SrCr2PaO8 (space group P-1, no. 2)
functional: ML-r²SCAN+U shifted to the HSE06 gap
estimated onset energy in excess of the band gap Eg: 0.08 eV